Estimated by a model fitted to DFT

formula; theory; ideal work of separation [J/m^2]
Fm-3m Rb2PbCl6(111) on R-3m BaGeF6(11-20); ML-predicted r²SCAN+rVV10; 0.32
WSi2 (101) covered by VB2 (10-11); ML-predicted r²SCAN+rVV10; 2.75